| formula | method | remark | threshold shift [V] |
|---|---|---|---|
| amorphous SiO2/HfO2 with an oxide layer of 75% Tl and 25% P | ML-r2SCAN | a learned potential made the glass; this method failed a lab check; the HfO2 is largely crystalline | -1.10 |
| amorphous SiO2/HfO2 stack with an oxide layer whose cations are 50% beryllium and 50% sodium at a combined areal density of 10.9×10¹⁴ cm⁻² | ML-r2SCAN | a learned potential made the glass; this method failed a lab check; the HfO2 is largely crystalline | -0.87 |
| amorphous SiO2/HfO2 stack with a layer of beryllium oxide at a cation areal density of 10.9×10¹⁴ cm⁻² | ML-r2SCAN | a learned potential made the glass; this method failed a lab check; the HfO2 is largely crystalline | 0.05 |
| amorphous SiO2/HfO2 with a mixed-oxide dipole layer (75% P, 25% Nb) | ML-r2SCAN | a learned potential made the glass; this method failed a lab check; the HfO2 is largely crystalline | -0.47 |
| amorphous SiO2/HfO2 with an oxide layer of 50% Mg and 50% Zr | ML-r2SCAN | a learned potential made the glass; this method failed a lab check; the HfO2 is largely crystalline | -0.19 |
| amorphous SiO2/HfO2 with a mixed-oxide dipole layer (75% Pr, 25% Zr) | ML-r2SCAN | a learned potential made the glass; this method failed a lab check; the HfO2 is largely crystalline | -0.49 |
| amorphous SiO2/HfO2 with a mixed-oxide dipole layer (75% Ho, 25% Y) | ML-r2SCAN | a learned potential made the glass; this method failed a lab check; the HfO2 is largely crystalline | -0.35 |
| amorphous SiO2/HfO2 with a mixed-oxide dipole layer (75% Ho, 25% In) | ML-r2SCAN | a learned potential made the glass; this method failed a lab check; the HfO2 is largely crystalline | -0.28 |
| amorphous SiO2/HfO2 with a mixed-oxide dipole layer (75% V, 25% In) | ML-r2SCAN | a learned potential made the glass; this method failed a lab check; the HfO2 is largely crystalline | -0.18 |
| amorphous SiO2/HfO2 with an oxide layer of 50% Tc and 50% Ho | ML-r2SCAN | a learned potential made the glass; this method failed a lab check; the HfO2 is largely crystalline | -0.25 |
| amorphous SiO2/HfO2 with a mixed-oxide dipole layer (50% In, 50% Na) | ML-r2SCAN | a learned potential made the glass; this method failed a lab check; the HfO2 is largely crystalline | -0.98 |
| amorphous SiO2/HfO2 with a mixed-oxide dipole layer (75% In, 25% B) | ML-r2SCAN | a learned potential made the glass; this method failed a lab check; the HfO2 is largely crystalline | -0.13 |
| amorphous SiO2/HfO2 with a mixed-oxide dipole layer (75% Lu, 25% Gd) | ML-r2SCAN | a learned potential made the glass; this method failed a lab check; the HfO2 is largely crystalline | -0.29 |
| amorphous SiO2/HfO2 with a mixed-oxide dipole layer (75% Tb, 25% Zr) | ML-r2SCAN | a learned potential made the glass; this method failed a lab check; the HfO2 is largely crystalline | -0.33 |
| amorphous SiO2/HfO2 with an oxide layer of 75% P and 25% Mo | ML-r2SCAN | a learned potential made the glass; this method failed a lab check; the HfO2 is largely crystalline | -0.46 |
| amorphous SiO2/HfO2 with a mixed-oxide dipole layer (75% Nd, 25% Ga) | ML-r2SCAN | a learned potential made the glass; this method failed a lab check; the HfO2 is largely crystalline | -0.46 |
| amorphous SiO2/HfO2 with a mixed-oxide dipole layer (50% C, 50% Dy) | ML-r2SCAN | a learned potential made the glass; this method failed a lab check; the HfO2 is largely crystalline | -0.40 |
| amorphous SiO2/HfO2 with a mixed-oxide dipole layer (50% Ga, 50% P) | ML-r2SCAN | a learned potential made the glass; this method failed a lab check; the HfO2 is largely crystalline | -0.16 |
| amorphous SiO2/HfO2 with a mixed-oxide dipole layer (50% Ba, 50% Ho) | ML-r2SCAN | a learned potential made the glass; this method failed a lab check; the HfO2 is largely crystalline | -0.92 |
| amorphous SiO2/HfO2 with a mixed-oxide dipole layer (50% Po, 50% Hg) | ML-r2SCAN | a learned potential made the glass; this method failed a lab check; the HfO2 is largely crystalline | -0.81 |
| amorphous SiO2/HfO2 with a mixed-oxide dipole layer (75% Dy, 25% Ta) | ML-r2SCAN | a learned potential made the glass; this method failed a lab check; the HfO2 is largely crystalline | -0.27 |
| amorphous SiO2/HfO2 stack with a layer of gadolinium oxide at a cation areal density of 10.9×10¹⁴ cm⁻² | ML-r2SCAN | a learned potential made the glass; this method failed a lab check; the HfO2 is largely crystalline | -0.45 |
| amorphous SiO2/HfO2 stack with a layer of titanium oxide at a cation areal density of 10.9×10¹⁴ cm⁻² | ML-r2SCAN | a learned potential made the glass; this method failed a lab check; the HfO2 is largely crystalline | -0.09 |
| amorphous SiO2/HfO2 with a mixed-oxide dipole layer (75% Po, 25% U) | ML-r2SCAN | a learned potential made the glass; this method failed a lab check; the HfO2 is largely crystalline | -0.79 |